Estimates, from a fitted model

# ML-estimated coefficient of thermal conductivity [W/(m K)]; ML-estimated Debye temperature Θ_D [K]; ML-estimated highest Raman-active frequency [cm⁻¹]; ML-estimated formation enthalpy [eV/atom]
BiSeS: 0.94 163 357 -0.32
NiAsO3: 5.3 433 825 -1.4
LiY0.1Lu0.9F4 (space group I4_1/a): 4.18 364 497 -4.0
Al0.85In0.15N: 15.2 769 803 -1.4
LiY0.44Lu0.56F4: 4.15 384 491 -4.0
SbF5 (antimony(V) fluoride): 2.57 234 745 -2.3
HgNdCsS3: 0.70 178 319 -1.5
Pd3Zr3Sb4: 2.97 280 242 -0.8
CuGe2: 39.3 321 246 0.02
Lu2Yb2Er2Ge6O21: 3.58 422 910 -2.9
Zr1.12Ta0.196I0.784Sb0.9: 2.24 204 266 -0.9
PdBr4: 1.69 130 280 -0.26
IrTmSb (space group F-43m): 9.2 234 188 -1.0
Na2BaS2: 3.20 290 232 -1.7
CoCuPO5: 4.13 461 1117 -1.8
NbMo2S4: 3.33 375 437 -1.0
V3N5: 15.3 632 876 -0.70
AgAs0.9Sn1.1S4: 0.62 204 384 -0.33
Ag2TbLiSbP: 1.23 255 311 -0.68
RbAsSe2O6 (space group Pnma): 1.72 272 896 -1.3
CaBi4Se7: 0.85 180 183 -0.60
Mg4As2O9: 5.2 581 916 -2.5
Nd2SeO6: 3.05 387 824 -2.7
AgSbO2 (space group P-1): 1.20 207 651 -1.0